Properties predicted by machine learning for materials that may not exist (not calculations).

We ran ML-HSE06 on a learned potential's paths on Cu_i migration in SrGdCuTe3 (Cmcm, No. 63) (ion charge: 1, path: the easiest) and found that its diffusion barrier is 0.58 eV.
We ran ML-r2SCAN+rVV10 on a learned potential's paths on Ba vacancy hopping in BaAl2N2 (P21/m, No. 11) (ion charge: 2, path: the easiest) and found that its diffusion barrier is 1.11 eV.
When O vacancy hopping in Eu3Sc5O12 (Ia-3d, No. 230) (ion charge: -2, path: the easiest) is calculated with ML-r2SCAN on a learned potential's paths, the diffusion barrier is 0.58 eV.
When Ca_i migration in Ca5Sn2Sb6 (Pbam, No. 55) (ion charge: 2, path: the easiest) is calculated with ML-HSE06 on a learned potential's paths, the diffusion barrier is 0.68 eV.
We ran ML-r2SCAN on a learned potential's paths on Ba_i migration in barium aluminum tantalate (Fm-3m, No. 225) (ion charge: 2, path: the easiest) and found that its diffusion barrier is 0.74 eV.
We ran ML-r2SCAN on a learned potential's paths on O migration by the interstitial mechanism in Zn6Zr2O (Fm-3m) (path: the easiest) and found that its diffusion barrier is 1.33 eV.
We ran ML-r2SCAN on a learned potential's paths on O vacancy hopping in ZnGa2TiO6 (I212121, No. 24) (ion charge: 1, path: the easiest) and found that its diffusion barrier is 0.92 eV.
We ran ML-r2SCAN+rVV10 on a learned potential's paths on Se_i migration in strontium selenide (Fm-3m, No. 225) (path: the easiest) and found that its diffusion barrier is 0.21 eV.
We ran ML-r2SCAN on a learned potential's paths on Fr vacancy hopping in FrNp3O9 (P2/m, No. 10) (path: the easiest) and found that its diffusion barrier is 1.43 eV.
We ran ML-r2SCAN+rVV10 on a learned potential's paths on F vacancy hopping in Ca2HfBr2F14 (Fm-3m, No. 225) (ion charge: -1, path: the easiest) and found that its diffusion barrier is 0.36 eV.
When Sr migration by the interstitial mechanism in Sr2Ta6O15(TeO3)2 (C2/m) (charge: 2, path: the easiest) is calculated with ML-r2SCAN on a learned potential's paths, the diffusion barrier is 4.09 eV.
When Zn_i migration in zinc cyanamide (I-42d, No. 122) (ion charge: 2, path: the easiest) is calculated with ML-r2SCAN on a learned potential's paths, the diffusion barrier is 0.13 eV.
When O vacancy hopping in Dy7Mg4O15 (P2/m, No. 10) (ion charge: 2, path: the easiest) is calculated with ML-r2SCAN on a learned potential's paths, the diffusion barrier is 0.88 eV.
We ran ML-HSE06 on a learned potential's paths on Mg vacancy hopping in Mg8Hg3Se10S (F-43m, No. 216) (ion charge: 2, path: the easiest) and found that its diffusion barrier is 0.81 eV.
When Al_i migration in InAlP2 (P-4m2, No. 115) (ion charge: 3, path: the easiest) is calculated with ML-HSE06 on a learned potential's paths, the diffusion barrier is 1.63 eV.
When S vacancy hopping in antimony sulfide (Pnma, No. 62) (ion charge: -2, path: the easiest) is calculated with ML-r2SCAN+rVV10 on a learned potential's paths, the diffusion barrier is 0.64 eV.
When Se_i migration in HgZn4Se5 (I-4m2, No. 119) (path: the easiest) is calculated with ML-r2SCAN on a learned potential's paths, the diffusion barrier is 0.28 eV.
We ran ML-r2SCAN on a learned potential's paths on Ga migration by the interstitial mechanism in YZnGa3 (C2) (path: the easiest) and found that its diffusion barrier is 0.32 eV.
We ran ML-r2SCAN on a learned potential's paths on Al_i migration in PtAlNbO6 (P21, No. 4) (ion charge: 2, path: the easiest) and found that its diffusion barrier is 1.45 eV.
When Mg vacancy hopping in MgTiWO6 (R3, No. 146) (ion charge: 2, path: the easiest) is calculated with ML-r2SCAN on a learned potential's paths, the diffusion barrier is 2.26 eV.
When F_i migration in Cs3Rb4KF8 (R-3m, No. 166) (ion charge: 2, path: the easiest) is calculated with ML-HSE06 on a learned potential's paths, the diffusion barrier is 0.31 eV.
When O vacancy hopping in YLuO3 (Pnma, No. 62) (ion charge: -2, path: the easiest) is calculated with ML-r2SCAN on a learned potential's paths, the diffusion barrier is 0.45 eV.
When O vacancy hopping in RaWO4 (I41/a, No. 88) (ion charge: -2, path: the easiest) is calculated with ML-HSE06 on a learned potential's paths, the diffusion barrier is 0.57 eV.
We ran ML-HSE06 on a learned potential's paths on O vacancy hopping in scandia (Ia-3, No. 206) (ion charge: -2, path: the easiest) and found that its diffusion barrier is 0.93 eV.